Estimated by a model fitted to DFT

1. Al2O3, interstitially diffusing Pd [+1], corundum: surrogate HSE06 energy barrier for diffusion (excluding formation) 1.97 eV